Surrogate-model predictions for materials that may not exist:

ML-r²SCAN run on Sr2InAlO5 (P21) finished: electronic permittivity = 3.42
ML-r²SCAN run on SrZnBiH (P3m1) finished: static dielectric constant = 19.7